Estimates, from a fitted model

ML-estimated elastic constant c44 [GPa]:
ErIn₃Pt₂ intermetallic | 47.9
TaHgMo₂ intermetallic | 88
LuZn2 | 45.6
ScSi₂Ru₂ | 86
thallium copper iodide (Tl₀.₁Cu₀.₉I) | 14.8
SeNi2P | 47.0
Y₀.₄₅V₀.₅₅ intermetallic | 24.0
AlCu₂Be intermetallic (space group Fm3̄m) | 111